Machine-learning estimates, not calculations

Mo substituting for Al in the first coordination shell of the In_Al substitutional defect in θ-Al2O3 [C2/m] was studied in estimated HSE06, where its binding energy of the pair in charge state +1 equals 0.01 eV.
Within ML-r2SCAN, the Sn interstitial with charge 0 in rhombohedral LaAlO3 is found to have a kinetic barrier to long-range diffusion of 0.95 eV.
Within estimated HSE06, C on Sn's site next to Sb on Sn's site in cassiterite (SnO2) (remark: shallow levels aren't counted) is found to have a +2/+1 charge-state transition energy above the VBM of 0.29 eV.
Interstitial Hf atoms, q = +4 in ZnSe [F-43m] (zinc-blende) was studied in ML-predicted HSE06, where its migration barrier equals 1.7 eV.
Be substituting for Si next to Mg on the Si site in alpha-quartz SiO2 was studied in surrogate HSE06 (remark: shallow levels aren't counted), where its +1/0 thermodynamic level (from VBM) equals 0.82 eV.
Within estimated HSE06, the Ca_Hf-Ca_Hf pair in monoclinic HfO2 is found to have a binding energy (positive if they attract) (between neutral defects) of 0.58 eV.
The first-neighbour pair formed by Si on the Mo sublattice and a single Sr atom replacing Mo in bulk 2H-MoS2 was studied in ML-HSE06, where its reaction energy gain for Si_Mo(0) + Sr_Mo(-1) → Si_Mo–Sr_Mo(-1) equals 1.24 eV.
A Ba_Ga substitution next to a Ge_Ga substitution in cubic GaAs was studied in ML-predicted HSE06, where its energy released by the reaction Ba_Ga(-1) + Ge_Ga(+1) → Ba_Ga–Ge_Ga(0) equals 0.4 eV.